Estimated by a model fitted to DFT

[estimated HSE06] α-quartz SiO2, Ga on Si's site next to interstitial H: fixed-charge binding energy for Ga_Si(0) + H_i(+1) → Ga_Si–H_i(+1) = 0.66 eV
[ML-estimated HSE06] HfO2 (Pca21), Be substituting for Hf directly beside Lu on the Hf sublattice: binding energy (positive if they attract) (Be_Hf(+1) + Lu_Hf(-1) → Be_Hf–Lu_Hf(0)) = 1.02 eV
[ML-estimated HSE06] alpha-Al2O3, O_i defect immediately neighbouring the Be_Al substitutional defect: energy lowering upon pairing, Be_Al(-1) + O_i(+1) → Be_Al–O_i(0) = 1.55 eV
[estimated HSE06] monoclinic ZrO2, Ba_Zr substitution paired with a Na_i interstitial: binding energy (positive if they attract) (between neutral defects) = 3.88 eV
[ML-HSE06] hexagonal GaN, V_N-Cu_i pair: binding energy for all-neutral constituents = 2.31 eV
[estimated HSE06] C (Fd-3m), N on C's site next to interstitial vanadium (V, which isn't a vacancy): binding energy for N_C (q = -1) + vanadiumᵢ (q = 0) → (N_C–vanadiumᵢ) (q = -1) (> 0 is attractive) = 3.45 eV
[ML-HSE06] diamond cubic Si (Fd-3m), Au on Si's site next to Pd on Si's site: binding energy (positive if they attract) (Au_Si(-1) + Pd_Si(-1) → Au_Si–Pd_Si(-2)) = 1.37 eV
[estimated HSE06] 4H-SiC, nearest-neighbor pair of substitutional magnesium on the carbon sublattice and substitutional arsenic on the silicon sublattice: binding energy with the Fermi level at the conduction band's bottom = 1.78 eV
[surrogate HSE06] InGaZnO4 (P2/m), Ba_Ga-P_Ga pair, an ordered alloy: complex binding energy, Ba_Ga(+1) + P_Ga(+2) → Ba_Ga–P_Ga(+3) = 0 eV
[ML-HSE06] anatase TiO2, complex of a Li atom at an interstitial site and a Ni interstitial: binding energy (Fermi level at the host's own trapped hole's level) = -0.1 eV
[ML-HSE06] β-Si3N4 (P63/m), substitutional aluminum on the silicon sublattice paired with substitutional tantalum on the silicon sublattice: E_B (neutral) = 3.88 eV
[ML-estimated HSE06] zinc-blende InP, nearest-neighbor pair of gallium at a phosphorus site and copper on the indium site: binding energy with the Fermi level at mid-gap = 1.34 eV
[estimated HSE06] wurtzite AlN, iron at an aluminum site next to a Fe_i interstitial: pair binding energy (Fe_Al(0) + Fe_i(+1) → Fe_Al–Fe_i(+1)) = 0.61 eV
[ML-estimated HSE06] h-BN (P63/mmc), Ti atom occupying a B site paired with an extra, interstitial Li atom: binding energy (positive if they attract) (Ti_B(+1) + Li_i(+1) → Ti_B–Li_i(+2)) = -0.4 eV
[surrogate HSE06] quartz-type GeO2, Be_Ge-Cl_i pair: binding energy associated with Be_Ge(-2) + Cl_i(+1) → Be_Ge–Cl_i(-1) = 3.31 eV